## GaAs0.375Sb0.625/In0.375Al0.625P on AlAs0.25Sb0.75(110)
ML-HSE06 with spin–orbit coupling results
remark: this method failed a lab check
CBO (In<sub>0.375</sub>Al<sub>0.625</sub>P relative to GaAs<sub>0.375</sub>Sb<sub>0.625</sub>): 0.06 eV

## ZnTe/MgTe grown on InAs(001)
ML-HSE06 with spin–orbit coupling results
remark: this method failed a lab check
CBO (MgTe relative to ZnTe): 0.25 eV

## GaAs0.3125P0.6875/Al0.625Ga0.375As0.5P0.5 on InP(001)
ML-HSE06 with spin–orbit coupling results
remark: this method failed a lab check
CBO (Al<sub>0.625</sub>Ga<sub>0.375</sub>As<sub>0.5</sub>P<sub>0.5</sub> relative to GaAs<sub>0.3125</sub>P<sub>0.6875</sub>): 0.06 eV

## In<sub>0.125</sub>Al<sub>0.5</sub>Ga<sub>0.375</sub>As/InAlP (In content 12.5%) grown on GaAs<sub>0.9375</sub>P<sub>0.0625</sub>(001)
ML-HSE06 with spin–orbit coupling results
remark: this method failed a lab check
CBO (In<sub>0.125</sub>Al<sub>0.875</sub>P relative to In<sub>0.125</sub>Al<sub>0.5</sub>Ga<sub>0.375</sub>As): -0.51 eV